Estimated by a model fitted to DFT

| Compound | Functional | Remark | Work of separation [J/m²] |
|---|---|---|---|
| cubic SrTiO3 (100) covered by chalcopyrite CuInTe2 (001) | ML-r2SCAN+rVV10 | - | 0.45 |
| hexagonal BN (0001) covered by hexagonal Be (0001) | ML-r2SCAN+rVV10 | this method failed a lab check: work of separation | 0.4 |